Rough figures, taken from calculations and perturbed at random.

For reference, the approximate r²SCAN 3D migration energy barrier E$_m$ for diffusion of the Ti$_{\mathrm{Ta}}$-V$_{\mathrm{Ta}}$ complex in rock-salt TaC (Fm$\bar{3}$m) (remark: The lowest form has the vacancy as far from the guest as the definition allows, so they may repel, and be kept together only by the definition) is about 5.09 eV.
Checked the approximate r²SCAN (0 0 1) in-plane migration barrier for Mg$_{\mathrm{i}}$ diffusion in ordered zinc-blende InGaAs$_2$ (P$\bar{4}$m2, 2+ charge state) and got about 0.69 eV.
According to approximate HSE, the 3D migration energy barrier E$_m$ for Se migration by the vacancy mechanism in ZnS (F-43m, zinc-blende, on S's site, paired with a vacancy of S, charge 0) (remark: The r2SCAN search in 64 sites also met a path whose top is at only about 2.9 eV; The lowest form's or the saddle's largest moves, in the smaller cell and then in HSE06, add up to over 0.8 Å, so HSE06's value is less sure) equals about 3.5 eV.
Modelling Au migration by the interstitial mechanism in HfSiO4 (I41/amd, zircon-type, charge -1) with approximate r²SCAN, one finds that the migration energy along [0 0 1] is about 0.4 eV.
Next is N$_{\mathrm{i}}$ diffusion in 4H-SiC (P6$_3$mc, 1- charge state), where approximate r²SCAN puts the (0 0 1) in-plane migration barrier at 2.5 eV.
For a system consisting of W$_{\mathrm{i}}$ diffusion in bixbyite In$_2$O$_3$ (Ia$\bar{3}$, 4+ charge state) (remark: In r2SCAN a form with the displaced host atom further from the guest, or the host further rearranged, lies up to 1.2 eV below the lowest compact form; If the spin changes on the way, to 2 unpaired electrons, the barrier in r2SCAN could be as low as 1.58 eV; If the spin changes on the way, to 2 unpaired electrons, the barrier in HSE06 could be as low as 1.50 eV), the approximate r²SCAN 3D migration energy barrier E$_m$ is about 1.98 eV.
Based on approximate HSE, the (0 0 1) in-plane migration barrier for diffusion of the Cl$_{\mathrm{O}}$-V$_{\mathrm{O}}$ complex in corundum Al$_2$O$_3$ (R$\bar{3}$c, 1+ charge state) (remark: At the highest saddle the closed shell isn't the lowest electronic state) is estimated at 4.46 eV.
The approximate r²SCAN value of the (0 0 1) in-plane migration barrier for diffusion of the In$_{\mathrm{Ti}}$-V$_{\mathrm{Ti}}$ complex in hcp Ti (P6$_3$/mmc) is about 0.29 eV.
Property: (0 0 1) in-plane migration barrier; system: Be$_{\mathrm{i}}$ diffusion in wurtzite AlN (P6$_3$mc, 2+ charge state) (remark: The lowest form's or the saddle's largest moves, in the smaller cell and then in HSE06, add up to over 0.8 Å, so HSE06's value is less sure); approximate r²SCAN value: 1.03 eV.
Using approximate r²SCAN, we find that the (0 0 1) in-plane migration barrier for As$_{\mathrm{i}}$ diffusion in wurtzite ZnO (P6$_3$mc, 3+ charge state) (remark: In r2SCAN a form with the displaced host atom further from the guest, or the host further rearranged, lies up to 0.4 eV below the lowest compact form) is 1.34 eV.
